Surrogate-model predictions for real and hypothetical materials (not calculations):

| Formula | Symmetry | Theory | Result |
|---|---|---|---|
| rubidium molybdenum oxide Rb<sub>2</sub>Mo<sub>2</sub>O<sub>7</sub> | P2<sub>1</sub>/c, no. 14 | ML-r2SCAN | vib. free energy (100 K) 59.1 meV/atom |
| Ta-Nb-Fe-Bi compound TaNb<sub>3</sub>Fe<sub>11</sub>Bi | R3m, no. 160 | ML-r2SCAN | net magnetization 1.249 T |
| Bi2MgO | Cmcm | ML-r2SCAN+rVV10 | C11 91 GPa |
| Ti-Ir-Pt compound TiIr<sub>2</sub>Pt | P4/mmm, no. 123 | ML-r2SCAN | λ at the reflectance dip 639 nm |